amorphous As$_{50}$S$_{38}$Ga$_{12}$
functional: an ML model of a learned potential
dens.: 3.77 g/cm^3

tetragonal TiSe$_{4}$ (P4/mcc)
functional: ML-DFT-r2SCAN
bulk resistivity at room temperature: 80 μΩ-cm

triclinic IrTaP (P-1)
functional: ML-r2SCAN+rVV10
unscreened plasma frequency: 2.24 eV

monoclinic BaPuO$_{2}$N (P2$_{1}$/c)
functional: ML-DFT-r2SCAN
ion-clamped dielectric constant (r²SCAN): 6.33

Rb2TcI4Cl2 (I4/mmm), (101) surface
functional: an ML model of the study of adsorption in HSE06+D4 (starting from r2SCAN+rVV10's structures)
E$_{ads}$ of CO (HSE06+D4): -0.23 eV

MoSi2 on Cd2SeTe(001)
functional: ML-DFT-r2SCAN
interfacial energy: 1.93 J/m^2

orthorhombic YMg$_{2}$Ir (Cmcm)
functional: ML-DFT-r2SCAN
G: 29.5 GPa

La2InAlO6 (P21/c), P on O's site, in the growth that favours it most
functional: ML-r2SCAN with HSE06 band edges
remark: further charges may be stable
ΔH$_{f}$ (E$_{F}$ = E$_{VBM}$ + E$_{g}$/2): 5.50 eV

In8N7P (F-43m), In migration by the interstitial mechanism, charge: 3, path: the easiest
functional: ML-r2SCAN+rVV10 on a learned potential's paths
E$_{m}$: 1.03 eV

rhombohedral CaScTe$_{2}$ (R-3m), V$_{\mathrm{Te}}$ migration, path: the easiest
functional: ML-r2SCAN+rVV10 on a learned potential's paths
E$_{m}$: 1.83 eV

amorphous La69S31 oxide
functional: ML-r2SCAN+rVV10
remark: a learned potential made the glass
dens.: 5.41 g/cm^3

Cu2MoO5 (C2/c)
functional: ML-DFT-r2SCAN
G: 31.5 GPa

monoclinic RaTiO$_{3}$ (103) (P2$_{1}$/m), from the bulk band edges
functional: ML-DFT-HSE06
IP: 6.89 eV

monoclinic BaRuF$_{6}$ (C2)
functional: ML-DFT-HSE06
optical permittivity ε$_{opt}$: 2.49

Cu3CdSbS5 (P21)
functional: ML-r2SCAN+rVV10
estimated bandgap: 0.06 eV

orthorhombic OsAu$_{2}$SiSe$_{4}$ (Ibam), temperature: 300
functional: ML-r2SCAN+rVV10
Tr(κ$_{L}$)/3 of the isotopically pure material at 300 K (BTE, r2SCAN functional): 3.5 W m⁻¹ K⁻¹